Calculated results with some random noise added

4H-SiC (P6_3mc, No. 186), S_C–O_i by approximate HSE06 (remark: S_C–O_i(+2) is lower with its parts further apart) => (+2/0) charge transition level below the CBM 1.02 eV
HfZrO4 (Pc), Ga on Hf's site next to Sc on Hf's site, an ordered alloy by approximate HSE06 (remark: the host may rearrange around Ga_Hf–Sc_Hf(0)) => (0/-2) charge transition level below the CBM 4.5 eV